Calculated results with some random noise added

Crystal, Symmetry, Case, Functional, Remark, Result
o-HfO₂, "Pca2₁, orthorhombic", vacancy–zirconium complex (V_O–Zr_Hf), approximate HSE06 hybrid DFT, -, (0/1−) level's depth below the conduction band minimum 0.89 eV
beta-Ga2O3, C2/m, Hf on Ga's site next to Li on Ga's site, approximate HSE06 hybrid DFT, -, (0/1−) level relative to the valence band maximum 1.15 eV
CdTe, -, phosphorus–sodium complex (P_Te–Na_Cd), approximate HSE06 hybrid DFT, the host may rearrange around Na_Cd–P_Te(0); a lower state of Na_Cd–P_Te(0) may be missing; the host may rearrange around P_Te(+1), E_bind for Na_Cd¹⁻ + P_Te¹⁺ -> (Na_Cd-P_Te)⁰ (positive = bound) 0.8 eV
alpha-quartz SiO2, P3221, F on O's site next to Zr on Si's site, approximate HSE06 hybrid DFT, -, (1+/1−) level relative to the valence band maximum 4.92 eV
β-Si₃N₄, -, magnesium–carbon complex (Mg_Si–C_N), approximate HSE06 hybrid DFT, C_N–Mg_Si can rearrange into a lower defect, (1−/2−) level's depth below the conduction band minimum 2.66 eV
InP, -, vacancy–oxygen complex (V_P–O_P), approximate HSE06 hybrid DFT, the host may rearrange around O_P–v_P(+2); at or just beyond a band edge in HSE06, (4+/2+) level relative to the valence band maximum -0.94 eV
AlN, -, nitrogen-site vacancy (V_N), approximate HSE06 hybrid DFT, -, (0/1−) level relative to the valence band maximum 4.5 eV
bixbyite In2O3, Ia-3, Ga on In's site, approximate HSE06 hybrid DFT, -, (1+/0) level relative to the valence band maximum 0.4 eV